Estimates, from a fitted model

Meanwhile, the ML-estimated longitudinal velocity of rhombohedral O4C (R-3m, #166) is 3.17 km/s.